## Ba3SrTi4O12 (space group I4mm)
ML-r2SCAN+D4 results
static dielectric constant κ: 93

## nickel gallate (NiGa<sub>2</sub>O<sub>4</sub>) (space group P222)
ML-r2SCAN+U and HSE06 results
static dielectric constant κ: 10.4